Neural-network predictions (not first-principles results):

[ML-r2SCAN+rVV10 with HSE06 band edges] monoclinic Ga2Se3(010)/orthorhombic InGaN2(100) [wurtzite (11-20)] heterojunction: VBO (Ga2Se3 relative to InGaN2) = 0.3 eV
[ML-r2SCAN+rVV10 with HSE06 band edges] marcasite-type OsSb2(110)/tetragonal BaTiO3(110) heterojunction, lattice match 2: VBO (OsSb2 relative to BaTiO3) = 2.4 eV
[ML-r2SCAN+rVV10 with HSE06 band edges] orthorhombic LaAsTe(001)/tetragonal Ba2HfS4(001) heterojunction: VBO (LaAsTe relative to Ba2HfS4) = 1.7 eV
[ML-r2SCAN+rVV10 with HSE06 band edges] cubic Ag2O(100)/cubic InP(111)B heterojunction: VBO (Ag2O relative to InP) = -0.3 eV
[ML-r2SCAN+rVV10 with HSE06 band edges] layered antiperovskite Na4OI2(001)/cuprite Cu2O(110) heterojunction: VBO (Na4OI2 relative to Cu2O) = -1.2 eV
[ML-r2SCAN+rVV10 with HSE06 band edges] cubic AlP(111)A/orthorhombic Te2SO7(010) heterojunction: VBO (AlP relative to Te2SO7) = 2.8 eV
[ML-r2SCAN+rVV10 with HSE06 band edges] Pnma Li3PO4(100) on C2/m Lu2Si2O7(110): VBO (Li3PO4 relative to Lu2Si2O7) = -0.3 eV
[ML-r2SCAN+rVV10 with HSE06 band edges] P42/nmc HgI2(001) on F-43m CdSe(110), fit 3: VBO (HgI2 relative to CdSe) = -0.3 eV
[ML-r2SCAN+rVV10 with HSE06 band edges] Pbca PdS2(001) on Cmce FeSi2(010): VBO (PdS2 relative to FeSi2) = 0.2 eV
[ML-r2SCAN+rVV10 with HSE06 band edges] Pnma CaZrO3(001) on P21/c TaON(100): VBO (CaZrO3 relative to TaON) = -1.5 eV
[ML-r2SCAN+rVV10 with HSE06 band edges] I41/amd ScVO4(101) on P-62m CaP(10-10): VBO (ScVO4 relative to CaP) = -3.9 eV
[ML-r2SCAN+rVV10 with HSE06 band edges] orthorhombic Sr2Si(100)/orthorhombic GeF2(011) heterojunction: VBO (Sr2Si relative to GeF2) = 2.9 eV
[ML-r2SCAN+rVV10 with HSE06 band edges] Fd-3m C(110) on Pnma BaSi2O5(100), fit 2: VBO (C relative to BaSi2O5) = -0.3 eV
[ML-r2SCAN+rVV10 with HSE06 band edges] orthorhombic Ca3SiO(110)/tetragonal InGaSb2(100) [zincblende (110)] heterojunction: VBO (Ca3SiO relative to InGaSb2) = 0.3 eV
[ML-r2SCAN+rVV10 with HSE06 band edges] Pmc21 AlGaN2(100) [wurtzite (11-20)] on Pca21 ZrO2(100), fit 4: VBO (AlGaN2 relative to ZrO2) = 1.3 eV
[ML-r2SCAN+rVV10 with HSE06 band edges] rhombohedral IrF3(10-14)/hexagonal AlN(11-20) heterojunction: VBO (IrF3 relative to AlN) = 0.9 eV